Machine-learning estimates, not calculations

Fm-3m Au(100) on R3m GeTe(11-20); ML-predicted r²SCAN+rVV10 (remark: this method failed a lab check: work of separation); separation work 1.4 J m⁻²
NaAlF4(010) [Cmcm] with a CsCl(110) [Pm-3m] overlayer; ML-predicted r²SCAN+rVV10; separation work 0.33 J m⁻²
HfN(100) [Fm-3m] with a NiSb2(010) [Pnnm] overlayer; ML-predicted r²SCAN+rVV10; separation work 1.59 J m⁻²
MoTe2(0001) [P63/mmc] with a RuO2(110) [P42/mnm] overlayer; ML-predicted r²SCAN+rVV10 (remark: this method failed a lab check: work of separation); separation work 0.52 J m⁻²
LaMg2(100) [Fd-3m] with a RuO2(110) [P42/mnm] overlayer; ML-predicted r²SCAN+rVV10; separation work 3.92 J m⁻²
Pb(111) [Fm-3m] with a SrPd2(111) [Fd-3m] overlayer; ML-predicted r²SCAN+rVV10; separation work 1.69 J m⁻²
Pnma SrRuO3(010) on F-43m GaP(100); ML-predicted r²SCAN+rVV10 (remark: this method failed a lab check: work of separation); separation work 2.04 J m⁻²
YH2(110) [Fm-3m] with a Tb(10-11) [P63/mmc] overlayer; ML-predicted r²SCAN+rVV10; separation work 1.84 J m⁻²
Pt3Si(11-1) [C2/m] with a MgAu(100) [Pm-3m] overlayer; ML-predicted r²SCAN+rVV10; separation work 3.03 J m⁻²
CdO(100) [Fm-3m] with a BP(100) [F-43m] overlayer; ML-predicted r²SCAN+rVV10; separation work 2.35 J m⁻²
LiAlGe(110) [F-43m] with a NiFe2O4(100) [Imma] [spinel (110)] overlayer; ML-predicted r²SCAN+rVV10; separation work 2.35 J m⁻²
Li2Te(111) [Fm-3m] with a Ga(100) [Cmce] overlayer; ML-predicted r²SCAN+rVV10 (remark: this method failed a lab check: work of separation); separation work 0.52 J m⁻²